Q: What does ML-r2SCAN+rVV10 give for Si-terminated Ti3SiC2 (0001) (312 MAX structure) covered by Mg (0001) (remark: this method failed a lab check)?
A: The work of separation is 2.20 J/m².

Q: What does ML-r2SCAN+rVV10 give for HfC (001) (rock salt structure) covered by V (110) (remark: this method failed a lab check)?
A: The work of separation is 3.60 J/m².